ML estimates for known or invented materials (not calculations):

Calculations on Au(001) on LiF(110) (rock salt structure) with ML-r2SCAN+rVV10 (remark: this method failed a lab check) yield an interfacial work of separation of 0.51 J/m^2.

Calculations on Ta(110) on IrO$_{2}$(110) with ML-r2SCAN+rVV10 (remark: this method failed a lab check) yield an interfacial work of separation of 5.13 J/m^2.

Calculations on Ga(010) on W-ended W2B(001) (CuAl2 structure) with ML-r2SCAN+rVV10 (remark: this method failed a lab check) yield an interfacial work of separation of 3.66 J/m^2.

With ML-r2SCAN+rVV10, we obtain for Cr(110) on LaOCl(001) (matlockite structure) (remark: this method failed a lab check) an interfacial work of separation of 0.74 J/m^2.

With ML-r2SCAN+rVV10, we obtain for Cr(110) on OsO$_{2}$(110) (remark: this method failed a lab check) an interfacial work of separation of 3.90 J/m^2.

Calculations on Mo(110) on TiB(210) with ML-r2SCAN+rVV10 (remark: this method failed a lab check) yield an interfacial work of separation of 4.81 J/m^2.

Calculations on Ce(001) on Zr-ended Zr2SnC(0001) (211 MAX structure) with ML-r2SCAN+rVV10 (remark: this method failed a lab check) yield an interfacial work of separation of 2.95 J/m^2.

With ML-r2SCAN+rVV10, we obtain for CuZn(110) on Ni$_{2}$Si(101) (remark: this method failed a lab check) an interfacial work of separation of 3.24 J/m^2.

Calculations on Au(111) on HfSi(210) with ML-r2SCAN+rVV10 (remark: this method failed a lab check) yield an interfacial work of separation of 2.63 J/m^2.

With ML-r2SCAN+rVV10, we obtain for Al(001) on Pt$_{2}$Si(101) (remark: this method failed a lab check) an interfacial work of separation of 2.89 J/m^2.

With ML-r2SCAN+rVV10, we obtain for RuAl(110) on Ti-terminated PbTiO$_{3}$(100) (remark: this method failed a lab check) an interfacial work of separation of 1.73 J/m^2.

With ML-r2SCAN+rVV10, we obtain for Mg(0001) on Y-terminated YB$_{2}$(11$\bar{2}$1) (remark: this method failed a lab check) an interfacial work of separation of 1.49 J/m^2.